Surrogate-model predictions

Compound, Theory, Work of separation W_sep [J/m2]
Hf3Si2(110)/LiPd(0001) stack, ML-estimated r2SCAN+rVV10, 4.32
P63/mmc Ti2AlC(0001) on P42/mnm TaO2(101), ML-estimated r2SCAN+rVV10, 3.29